Neural-network predictions for real and hypothetical materials (not calculations):

Within ML-r²SCAN+rVV10, Sn₂Te₃As₄O₂ (Fmm2, no. 42) is found to have an interband ε2 at 1.5 eV of 21.6. LaZnGe (P6̄m2, no. 187) was studied in ML-r2SCAN meta-GGA, where its interband ε2 at 1.5 eV equals 21.4. Within ML-r2SCAN meta-GGA, CaYMg₄Ni₁₈ (I4₁/amd, no. 141) is found to have an interband ε2 at 1.5 eV of 27.0. BaN₅ (P2₁/m, no. 11) was studied in ML-r2SCAN meta-GGA, where its interband ε2 at 1.5 eV equals 1.73.